{"compound": "BeLiO4V", "space_group": "I-4", "method": "ML-r2SCAN, quasi-harmonic to first order", "r2SCAN-calculated average linear thermal expansivity at T = 300 K [ppm/°C]": 10}
{"compound": "Nb3O9Sb", "space_group": "P21/c", "method": "ML-DFT (r2SCAN)", "elastic shear modulus [GPa]": 57}
{"compound": "NaNbO3/Sr0.5Pb0.5Hf0.5Ge0.5O3 on PbZr0.5Ge0.5O3(001)", "method": "an ML model of a dielectric-dependent hybrid+SOC", "remark": "this method failed a lab check", "conduction-band edge of Sr0.5Pb0.5Hf0.5Ge0.5O3 above that of NaNbO3 [eV]": 1.8}
{"compound": "AlAs8Pd3Y4", "space_group": "Fmm2", "method": "ML-DFT (r2SCAN)", "estimated Eg [eV]": 0.0}
{"compound": "In0.875Ga0.125P–GaAs0.25Sb0.75 heterointerface grown on In0.375Al0.625As(001)", "method": "ML-HSE06+SOC", "remark": "this method failed a lab check", "conduction-band edge of GaAs0.25Sb0.75 above that of In0.875Ga0.125P [eV]": 0.4}
{"compound": "Mg10Al40Zn3Pd2", "space_group": "P3", "method": "ML-DFT (r2SCAN)", "ωp [eV]": 4.7}
{"compound": "Ti2V2Ga", "space_group": "C2/m", "system": "(20-1) surface", "method": "an ML model of the study of adsorption in HSE06+D4 (starting from r2SCAN's structures)", "ΔE_ads of Cl (HSE06-D4) [eV]": -2.7}
{"compound": "Pb(001)/TaN-terminated Ta2N(11−21) (ε-Fe2N structure) stack", "method": "ML-r2SCAN+rVV10", "remark": "this method failed a lab check", "reversible work per unit area to separate the interface into two free surfaces [J/m^2]": 1.8}